Compound & Space group & Case & Method & Result \\
\hline
TlGe3SbO6 & Pm & - & ML-DFT (r2SCAN) & magnetization M 0.000 Bohr magnetons per atom \\
Sn2PaNp3Cs4S14 & No. 1 & - & ML-r2SCAN+rVV10 & energy offset ΔE to the next same-spin valence band 0.125 eV \\
ZnFrH3 & No. 221 & absolute temperature 300 K & ML-r2SCAN+U & median heat-carrier lifetime 14.9 ps \\
BaAlO(BO3) & Pccn & - & ML-hybrid DFT (HSE06) & αe 8.6 Å³ per formula unit \\
RhPd4Cu5 & P4/mmm & - & ML-DFT (r2SCAN) & real permittivity ε′ at 633 nm -9.3 \\
Zn2SrSi2 & No. 139 & (114) face & ML-DFT (r2SCAN) & mean in-plane tensile surface stress 1.50 N/m \\
half-Heusler NdPdBi(100) grown on rhombohedral Bi2GeTe4(0001) & - & - & ML-r2SCAN+rVV10 & smallest cross-interface atomic separation 2.77 angstrom \\
SiGe4Bi12Sb3As3Pd9 & R-3m & - & ML-r2SCAN+rVV10 & Im ε_inter at ħω = 1 eV 58 \\
BaAs2O4 & P42/mbc & - & ML-DFT (r2SCAN) & hole eff. mass (ab plane) 3.3 m_e \\
PbSrBi2O6 & No. 14 & - & ML-r2SCAN+U shifted to the HSE06 gap & double refraction at long wavelengths 0.070 \\
Bi12Ru4Ba & No. 204 & - & ML-r2SCAN+rVV10 & visible light transmission (VLT) through a 10 nm film 14.9 % \\
TlNaRb2Sb2 & No. 72 & - & ML-r2SCAN+rVV10 shifted to the HSE06 gap & absorption coefficient at 589 nm from direct transitions 27.8 per μm \\
In6Mg7YCa7 & No. 166 & - & ML-DFT (r2SCAN) & Debye temp. (from avg. phonon frequency) 261 K \\
Yb2Mn4Ca2BaTe4 & No. 139 & - & ML-DFT (r2SCAN) & energy by which FM order is favored over the best competing order -167 meV per magnetic atom \\
Sn2Y2Cd2O & No. 1 & - & ML-DFT (r2SCAN) & B 63 GPa \\
BaAl2S4 & Cc & - & ML-DFT (r2SCAN) & κL,min 0.608 W/m·K \\